Properties predicted by machine learning for materials that may not exist

Calculations on Sr$_{4}$Zr$_{6}$Ge$_{9}$Pd$_{16}$Au$_{2}$ (P4/mmm) with ML-r²SCAN yield a bulk resistivity at room temperature of 56 μΩ-cm.
Calculations on TaPdSi$_{2}$ (Cmcm) with ML-r²SCAN yield a bulk resistivity at room temperature of 37 μΩ-cm.
Calculations on NiPd$_{2}$ (I4/mmm) with ML-PBEsol yield a bulk resistivity at room temperature of 2.9 μΩ-cm.
With ML-r²SCAN, we obtain for Ti$_{5}$Rh$_{2}$In$_{4}$ (Pbam) a bulk resistivity at room temperature of 75 μΩ-cm.
With ML-PBEsol, we obtain for Mn$_{3}$FePd$_{4}$ (P4/mmm) a bulk resistivity at room temperature of 9 μΩ-cm.
With ML-r²SCAN, we obtain for strontium monosilicide (Cmcm) a bulk resistivity at room temperature of 41 μΩ-cm.
With ML-PBEsol+SOC, we obtain for Pt$_{2}$Zn (I4/mmm) a bulk resistivity at room temperature of 6 μΩ-cm.
Calculations on Ba2V6In3OsC5 (I-42m) with ML-r²SCAN yield a bulk resistivity at room temperature of 77 μΩ-cm.
Calculations on TmMgIn (P$\bar{6}$2m) with ML-PBEsol+SOC yield a bulk resistivity at room temperature of 34 μΩ-cm.
Calculations on Y$_{3}$TiN$_{4}$ (C2/m) with ML-r²SCAN yield a bulk resistivity at room temperature of 34 μΩ-cm.
Calculations on ThPt2Zn4 (P42/mnm) with ML-r²SCAN yield a bulk resistivity at room temperature of 24 μΩ-cm.
With ML-r²SCAN, we obtain for DyAuGa (P-62m) a bulk resistivity at room temperature of 39 μΩ-cm.
With ML-PBEsol, we obtain for PaCu2In (Fm-3m) a bulk resistivity at room temperature of 18 μΩ-cm.
With ML-r²SCAN, we obtain for TiNb (Amm2) a bulk resistivity at room temperature of 78 μΩ-cm.
With ML-PBEsol, we obtain for Ti$_{5}$Ni$_{2}$Ga$_{3}$ (P$\bar{1}$) a bulk resistivity at room temperature of 144 μΩ-cm.
With ML-r²SCAN, we obtain for Zr$_{3}$Ni$_{7}$Ge$_{8}$Rh$_{4}$ (P$\bar{3}$m1) a bulk resistivity at room temperature of 49 μΩ-cm.
With ML-PBEsol+SOC, we obtain for La$_{2}$Y$_{2}$SnSbC$_{6}$ (P4/mmm) a bulk resistivity at room temperature of 34 μΩ-cm.
Calculations on ScPtAu2 (Pmmn) with ML-r²SCAN yield a bulk resistivity at room temperature of 13 μΩ-cm.
With ML-r²SCAN, we obtain for Ba3Sr3Au4 (Amm2) a bulk resistivity at room temperature of 89 μΩ-cm.
With ML-r²SCAN, we obtain for ordered ZrSi$_{0.6}$Sn$_{0.4}$ (Fm$\bar{3}$m) a bulk resistivity at room temperature of 50 μΩ-cm.
With ML-r²SCAN, we obtain for Ho$_{3}$Cu$_{10}$Si$_{3}$Pd$_{9}$ (P1) a bulk resistivity at room temperature of 27 μΩ-cm.
With ML-PBEsol+SOC, we obtain for Ti$_{4}$NiRu (P4/mmm) a bulk resistivity at room temperature of 23 μΩ-cm.
With ML-r²SCAN, we obtain for Mn$_{6}$OP$_{2}$ (Pnnm) a bulk resistivity at room temperature of 126 μΩ-cm.
With ML-r²SCAN, we obtain for Y5Cu4Au (P4/mmm) a bulk resistivity at room temperature of 25 μΩ-cm.
Calculations on Ba$_{2}$PtZn$_{2}$ (C2/m) with ML-r²SCAN yield a bulk resistivity at room temperature of 73 μΩ-cm.
Calculations on Be$_{5}$Si$_{3}$Ni$_{12}$Mo$_{2}$ (I4$_{1}$/amd) with ML-r²SCAN yield a bulk resistivity at room temperature of 39 μΩ-cm.
With ML-r²SCAN, we obtain for Zr$_{3}$NiSi$_{3}$ (C2/m) a bulk resistivity at room temperature of 54 μΩ-cm.
Calculations on Ta$_{3}$Mo (Fm$\bar{3}$m) with ML-PBEsol+SOC yield a bulk resistivity at room temperature of 10 μΩ-cm.
Calculations on Rh$_{2}$MnAs (I4/mmm) with ML-PBEsol yield a bulk resistivity at room temperature of 20 μΩ-cm.
With ML-PBEsol, we obtain for Mg$_{12}$B$_{2}$Pd$_{5}$Pt$_{5}$ (C2/c) a bulk resistivity at room temperature of 18 μΩ-cm.
With ML-r²SCAN, we obtain for LaAlSn$_{2}$Pb$_{2}$ (P$\bar{3}$m1) a bulk resistivity at room temperature of 42 μΩ-cm.
With ML-r²SCAN, we obtain for ZrSn (P63/mmc) a bulk resistivity at room temperature of 36 μΩ-cm.